According to ML-r²SCAN, monoclinic C6H14N8O2 (C2/c, no. 15) (temperature: 300) has a mean lattice thermal conductivity with one isotope of each element at 300 K by the Boltzmann equation in r2SCAN of 2.31 W/(m K). According to ML-r2SCAN+U, tetragonal Hf3TaCr4Sb3O22 (P42nm, no. 102) (at 300 K) has an isotopically pure lattice thermal conductivity of 14.5 W/(m K). According to ML-r²SCAN, orthorhombic CuLu2PdO5 (Pnma, no. 62) (temperature: 300) has a mean lattice thermal conductivity with one isotope of each element at 300 K by the Boltzmann equation in r2SCAN of 5.2 W/(m K). At the ML-r2SCAN+rVV10 level, monoclinic K3Cr3Te4Se2 (P21, no. 4) (temperature: 300) shows a mean lattice thermal conductivity with one isotope of each element at 300 K by the Boltzmann equation in r2SCAN of 0.94 W/(m K).